Estimates for ideal, clean interfaces

TaIr3(110) deposited on orthorhombic CaSnO3(001) by estimated r2SCAN+rVV10 (remark: this method failed a lab check: work of separation) -> interfacial work of separation 3.18 J/m2
Ti(0001) deposited on Nb3Pt(100) by estimated r2SCAN+rVV10 -> interfacial work of separation 4.8 J/m2
Fm-3m Ni(111) on P21212 Pd7Se4(010) by estimated r2SCAN+rVV10 -> interfacial work of separation 2.73 J/m2
Ca(001)/HfC(110) (rock salt structure) by estimated r2SCAN+rVV10 (remark: this method has passed no lab check, and failed one on pairs that react) -> interfacial work of separation 2.72 J/m2